Estimates, from a fitted model

For each compound: ML-estimated band gap [eV]; ML-estimated bulk modulus B [gigapascals]
Ba$_{0.7}$Sn$_{0.3}$Ge$_3$Te$_4$ = 0.67 33.3
Sr$_4$TlVTc$_3$O$_{13}$ = 1.05 120
Te$_{0.95}$O$_{0.05}$ (#152) = 0.40 20.3
Ga$_{0.97}$Sb$_{1.03}$Se$_{0.3}$ = 0.71 48.9
Cs2PdI5Br = 1.15 13.0
Zn$_{0.97}$Cd$_{0.03}$Te = 2.24 49.7
Al$_{0.95}$Ge$_{0.05}$GaN$_2$ = 4.40 203
NdSi3N5 = 4.24 167